# A fitted model's guesses for possibly hypothetical materials

ML-r2SCAN+U run on B2 Ni1 O6 Sn1 (P2/c) finished: hole density of states mass = 5.9 m_e
ML-DFT-r2SCAN run on Hf3 Li4 S8 (C2/c) finished: hole density of states mass = 2.21 m_e
ML-r2SCAN+rVV10 run on Ga2 S2 Se2 Zn1 (C2) finished: hole density of states mass = 1.45 m_e
ML-DFT-r2SCAN run on Ag1 Rh1 S1 Se1 (R3m) finished: hole density of states mass = 4.9 m_e